# Machine-learning estimates

ML-r²SCAN + spin-orbit coupling run on cubic Rb2LiAlF6 (Fm-3m) finished: SOC-induced spin-splitting parameter α (conduction band) = 0.0000 eV Å